Crystal  Symmetry  System  Method  Surface energy σ [J/m^2]
Fe11GaCr3Zr7  I4/mmm  (114)-oriented surface  ML-r²SCAN  2.13
Mg4YKSe6  P-3m1  (11-20)-oriented surface  ML-r2SCAN+rVV10  0.66
Pb4Ag4Nd3  Immm  (121)-oriented surface  ML-r²SCAN  0.80
OsTaMn4  C2/m  (20-1)-oriented surface  ML-r²SCAN  2.30
ZnPSe  P21/c  (010)-oriented surface  ML-r²SCAN  0.37
NiAu2SrTe4  I222  (010)-oriented surface  ML-r2SCAN+rVV10  0.29
K5S  Pmmn  (021)-oriented surface  ML-r²SCAN  0.11
CrRb3H6  Fm-3m  (110)-oriented surface  ML-r²SCAN  0.28